Al3Cu2Mn2 [Cmmm, no. 65] by ML-r²SCAN -> B_0 113 GPa
PtBeY2 [Pmn2_1, no. 31] by ML-r²SCAN -> B_0 81 GPa
NiSe2TeO6 [R3] by ML-r2SCAN+U -> B_0 36.7 GPa
Al3Be6BaRb3O16 [R-3m, no. 166] by ML-r²SCAN -> B_0 95 GPa